Machine-learning estimates, not calculations

a LuIr2(110)/YbHg(110) stack was studied in ML-r²SCAN+rVV10, where its work of separation equals 3.12 J/m2.
Within ML-r²SCAN+rVV10, a ZrAl3(001)/TbZn(100) stack is found to have a work of separation of 2.66 J/m2.
a MnAl(001)/NaLuS2(0001) stack was studied in ML-r²SCAN+rVV10 (remark: this method failed a lab check: work of separation), where its work of separation equals 0.4 J/m2.
Within ML-r²SCAN+rVV10, the Rh(111)/Li2O(110) (antifluorite type) interface (remark: this method failed a lab check: a work of adhesion's change between two substrates) is found to have a work of separation of 1.51 J/m2.
Within ML-r²SCAN+rVV10, a Co2Si(001)/TiAl3(101) stack is found to have a work of separation of 4.64 J/m2.
a Ti8C5(01-12)/CuSbS2(001) stack was studied in ML-r²SCAN+rVV10 (remark: this method failed a lab check: work of separation), where its work of separation equals 2.95 J/m2.
a Ru(10-10)/BiSe2(10-1) stack was studied in ML-r²SCAN+rVV10 (remark: this method failed a lab check: work of separation), where its work of separation equals 2.92 J/m2.
Fm-3m HfC(100) on Fm-3m Rb2SnCl6(100) was studied in ML-r²SCAN+rVV10 (remark: this method failed a lab check: work of separation), where its work of separation equals 0.29 J/m2.
Within ML-r²SCAN+rVV10, a Cd(10-11)/K2S(111) stack (remark: this method failed a lab check: work of separation) is found to have a work of separation of 0.46 J/m2.
a Mo2B(101)/NbB(001) stack was studied in ML-r²SCAN+rVV10, where its work of separation equals 5.18 J/m2.
Within ML-r²SCAN+rVV10, R-3m CuAlO2(11-20) on P213 RuSi(100) is found to have a work of separation of 1.43 J/m2.
an IrGe(001)/TiAl3(001) stack was studied in ML-r²SCAN+rVV10, where its work of separation equals 3.43 J/m2.
Within ML-r²SCAN+rVV10, a Ni3Ge(100)/ZnWO4(110) stack (remark: this method failed a lab check: work of separation) is found to have a work of separation of 1.75 J/m2.
Within ML-r²SCAN+rVV10, Pm-3m YMg(111) on R-3m PtCoO2(0001) is found to have a work of separation of 5.76 J/m2.
P-6m2 TaN(11-20) on Pm-3m ThRh3(111) was studied in ML-r²SCAN+rVV10, where its work of separation equals 4.36 J/m2.
Within ML-r²SCAN+rVV10, a BaNb4O6(001)/CrB(111) stack is found to have a work of separation of 1.96 J/m2.
an Ag(111)/Hf(0001) stack was studied in ML-r²SCAN+rVV10, where its work of separation equals 3.08 J/m2.
Within ML-r²SCAN+rVV10, a Pr2O2Te(101)/ZrSiO4(100) stack is found to have a work of separation of 0.72 J/m2.
Ru(0001) on Ta-ended TaB2(0001) (aluminium diboride structure) was studied in ML-r²SCAN+rVV10 (remark: this method has passed no lab check, and failed one on pairs that react), where its work of separation equals 6.06 J/m2.
Within ML-r²SCAN+rVV10, C2/m TaSb2(001) on C2/m HgCdO2(11-1) (remark: this method failed a lab check: work of separation) is found to have a work of separation of 2.77 J/m2.
Within ML-r²SCAN+rVV10, the Al(001)/W-ended WC(0001) (tungsten carbide type) interface (remark: this method has passed no lab check, and failed one on pairs that react) is found to have a work of separation of 4.21 J/m2.
Pnma IrGe(011) on F-43m NbRuSb(110) was studied in ML-r²SCAN+rVV10 (remark: this method failed a lab check: work of separation), where its work of separation equals 2.78 J/m2.
Within ML-r²SCAN+rVV10, a TiN(100)/IrO2(110) stack is found to have a work of separation of 2.73 J/m2.
Within ML-r²SCAN+rVV10, a KZnF3(100)/Te2SO7(010) stack is found to have a work of separation of 0.15 J/m2.